Estimates for ideal, clean interfaces

We ran ML-estimated r2SCAN+rVV10 on a film of Fe2P-type Pd$_2$Si(11$\bar{2}$1) on tetragonal Ta$_5$Si$_3$(110) and found that its ideal work of separation is 3.93 J/m^2. We ran ML-estimated r2SCAN+rVV10 on a film of cubic Pd$_3$Sn(100) on hexagonal Sc$_5$Ge$_3$(10$\bar{1}$0) and found that its ideal work of separation is 4 J/m^2.